| compound | symmetry | functional | remark | hydrostatic pressure coefficient of the energy gap [meV/GPa] |
|---|---|---|---|---|
| Tl2SnF8 | P-3m1 | ML-r²SCAN | - | -20 |
| Ra2Dy7O11F9 | C2/c | ML-r²SCAN | 4f levels left out | 16 |
| Ge₂SeS₃ | P2₁ | ML-r²SCAN | - | -90 |
| Ge₂TeSe₆ | C2/m | ML-r²SCAN+rVV10 | - | -102 |
| NiNb3F18 | R32 | ML-r²SCAN+rVV10 | - | -16 |
| sodium strontium ruthenium oxide (NaSr₃RuO₆) | R-3c | ML-r²SCAN | - | -5 |
| NaGa(SeO3)2 | Pnma | ML-r²SCAN | - | 63 |
| MnTiO(PO₄) | C2/c | ML-r²SCAN+U | - | -18 |
| Cu₂CdSiSe₂S₂ | Fmm2 | ML-r²SCAN | - | 58 |
| rubidium aluminum bromide (RbAlBr₄) | Amm2 | ML-r²SCAN+rVV10 | - | 73 |
| C₂H₆K₃O₈V | P-1 | ML-r²SCAN+rVV10 | - | 0 |
| C₁₈H₂₆Y₂N₂O₂₀ | P-1 | ML-r²SCAN+rVV10 | - | -54 |
| sodium iridium oxide (NaIrO₂) | R-3m | ML-r²SCAN | - | 19 |
| gallium aluminum selenide (GaAl₂Se₃) | C2/m | ML-r²SCAN+rVV10 | - | -130 |
| lanthanum indium vanadium oxide (La₃In₂VO₉) | C2/m | ML-r²SCAN+U | - | -3 |
| calcium tin vanadium oxide (CaSnV₂O₈) | C2/m | ML-r²SCAN | - | 21 |